Surrogate-model predictions

Calculations on the Ti_Hf substitutional defect and the Fe interstitial side by side in m-HfO2 with estimated HSE06 (remark: shallow levels aren't counted) yield a location of ε(0/-1) above the valence band edge of 4 eV. Calculations on the nearest-neighbour configuration of substitutional S on the O site and substitutional Ga on the Al site in alpha-Al2O3 (R-3c) with surrogate HSE06 (remark: shallow levels aren't counted) yield a transition level above valence band (0/-2) of 7.25 eV. Calculations on C on O's site next to Ta on Zr's site in Hf0.5Zr0.5O2 in hafnia's polar orthorhombic form, with Hf and Zr in alternate (001) planes with surrogate HSE06 (remark: shallow levels aren't counted) yield a (+3/-1) level measured from the valence band maximum of 2.83 eV. Calculations on B replacing a Zr atom next to substitutional Ga on the Zr sublattice in monoclinic ZrO2 with ML-HSE06 (remark: shallow levels aren't counted) yield a +2/+1 thermodynamic level (from VBM) of 0.59 eV. Calculations on a single Al atom replacing C in the first coordination shell of Sn at a site normally held by Si in 3C-SiC with ML-estimated HSE06 (remark: shallow levels aren't counted) yield a +2/+1 thermodynamic level (from VBM) of 0.4 eV. Calculations on Se on Si's site next to interstitial Co in silicon with ML-HSE06 (remark: shallow levels aren't counted) yield an energy of the +1/0 transition above the valence band top of 1.02 eV. Calculations on a single Cl atom replacing S paired with the V_W defect at nearest-neighbour distance in 2H-WS2 with estimated HSE06 (remark: shallow levels aren't counted) yield a transition level above valence band (-1/-2) of 0.95 eV. With ML-predicted HSE06, we obtain for a single K atom replacing Ga and a single P atom replacing Ga side by side in β-Ga2O3 (C2/m) (remark: shallow levels aren't counted) a position of the +1/0 level above the VBM of 1.05 eV.